Read every value below as a machine-learned estimate of what the stated method would give, not as a calculation or measurement. Some random noise has been added.

The ML-estimated r2SCAN value of the relaxed work of adhesion for La(111) on TaB(111) (CrB structure) with Cl at a coverage of 1.14 ML where the two meet (remark: not checked against measurements) is 1.5 J/m2.
The value we adopt for the ML-estimated HSE06 pair binding energy of Se on the O sublattice as a nearest neighbour of interstitial F in rhombohedral LaAlO3 (remark: all defects neutral) is 0.52 eV.
The entry for the Li_i defect attached to a vacancy whose nearest neighbours include two N in silicon (remark: all defects neutral) records the ML-estimated HSE06 stepwise interstitial binding energy as 1.93 eV.
The neutral-pair binding energy that ML-estimated HSE06 assigns to an extra Al atom between lattice sites immediately neighbouring the Ag_i defect in C is 3.4 eV.
As for Bi on the Si sublattice at the interface of Si(001) with an overlayer of Sc5Sn3 (remark: an idealized interface), the segregation energy (energy change on moving the dopant from inside the semiconductor to its most stable interface site) with ML-estimated r2SCAN comes out at -1.2 eV.
When the nearest-neighbour pair of one Br atom in place of a host As atom and one Ag atom in an interstitial position in GaAs (F-43m) is treated with ML-estimated HSE06, the complex binding energy (sum of the two neutral formation energies minus that of the neutral pair) is 0.1 eV.
Within ML-estimated HSE06, the stepwise interstitial binding energy for silicon containing the O interstitial attached to a complex of one vacancy and three Te on adjoining lattice sites (remark: all defects neutral) comes to 0.8 eV.
Within the ML-estimated r2SCAN approximation, the bulk-to-interface transfer energy (dopant energy at the best interface site minus that in the semiconductor) for the PtGe2/Ge(001) heterointerface hosting one F atom in an interstitial position (remark: an idealized interface) takes the value about -0.84 eV.
The ML-estimated r2SCAN+rVV10 number for the relaxed work of separation of the Ag(111)/baddeleyite-type HfO2(111) interface with 1.0e15 atoms/cm² of C (remark: this method failed a lab check: a work of adhesion's change between two substrates) is 0.8 J/m2.
For the pairing energy (isolated neutral defects minus neutral pair, positive if bound) for In at a site normally held by Ca paired with the W-on-Ca substitution at nearest-neighbour distance in fluorite CaF2, the ML-estimated HSE06 value is 0.4 eV.
Next is the Co(0001)/Li3PO4(110) (lithiophosphate structure) interface with F at a dose of 7.8e14 cm^-2 (remark: not checked against measurements), where ML-estimated r2SCAN puts the relaxed film-substrate work of separation at 0.57 J/m².
Q: What is the ML-estimated HSE06 binding energy (energy released when two neutral defects form a neutral pair) for an extra Ta atom between lattice sites as a nearest neighbour of a substitutional As atom in Ge (Fd-3m)? A: 0.5 eV.
Evaluating the relaxed separation energy per unit area for Pt(001) in contact with MgO(110) (rock salt structure) across an interface containing B at an areal density of 9.4 nm^-2 (remark: this method failed a lab check: a work of adhesion's change between two substrates) with ML-estimated r2SCAN+rVV10 gives about 2.7 J/m2.
Note on As occupying one Zn site and one F atom in an interstitial position side by side in wurtzite ZnO (remark: all defects neutral): defect-defect binding energy with ML-estimated HSE06 is 3.6 eV.
Property: complex binding energy (sum of the two neutral formation energies minus that of the neutral pair); system: Si with substitutional Sr sitting right next to one Re atom in place of a host Si atom; ML-estimated HSE06 value: 2.7 eV.
The ML-estimated r2SCAN data give the relaxed film-substrate work of separation for the Tl(0001)/NbB(111) (CrB structure) interface after the addition of H at 0.62 monolayer coverage (remark: not checked against measurements) as 0.93 J/m2.
